| compound | symmetry | case | functional | remark | result |
|---|---|---|---|---|---|
| bilayer ZrTeSe | - | - | ML-r²SCAN+rVV10 | this method failed a lab check | reversible work of separation per unit interface area 0.295 J m⁻² |
| ErAuO2 | R-3m | - | ML-DFT-HSE06 | 4f levels left out | predicted band-gap energy 3.50 eV |
| BSbSe3 | P21/c | (100) slab | ML-r²SCAN+rVV10 | - | ionisation energy 5.52 eV |
| NaKTlF5 | C2/c | - | ML-DFT-HSE06 | - | predicted band-gap energy 5.30 eV |
| Cu2Al | I4/mmm | (100) slab | ML-DFT-r2SCAN | - | work function Φ 4.48 eV |
| Zr9O2N4 | P-3c1 | (11-23) slab | ML-DFT-r2SCAN | - | surface formation energy 1.99 J m⁻² |
| Ag3AtTe2 | I4132 | - | ML-DFT-r2SCAN | - | B_0 33.6 GPa |
| Ni8PtSi15O40 | P2 | - | ML-r²SCANh | - | predicted band-gap energy 3.39 eV |